Properties predicted by machine learning for real and hypothetical materials (not simulated directly).

When a vacancy on the Ir sublattice (V_Ir) in Li3IrO3 in P4_2/mnm (in the growth environment that most promotes this defect) is calculated with ML-r2SCAN with HSE06 band edges (remark: further charges may be stable), the defect formation enthalpy with the Fermi energy at midgap is 1.12 eV.

We ran ML-r2SCAN with HSE06 band edges on Cd-site Cr (Cr_Cd) in Cd4OS3 in Pmn2_1 (in the growth environment that most promotes this defect) (remark: further charges may be stable) and found that its defect formation enthalpy with the Fermi energy at midgap is 1.55 eV.

We ran an ML model of the study of a defect (r2SCAN+rVV10, against HSE06's band edges) on a Zn interstitial (Zn_i) in Ag2HgGeTe2Se2 in C2 (remark: further charges may be stable) and found that its E_form (mid-gap Fermi level, growth conditions favoring the defect) is 1.33 eV.

When a S antisite on the Al site (S_Al) in ZnAlPS in Pmc2_1 (in the growth environment that most promotes this defect) is calculated with ML-r2SCAN+rVV10 with HSE06 band edges (remark: further charges may be stable), the defect formation enthalpy with the Fermi energy at midgap is 3.74 eV.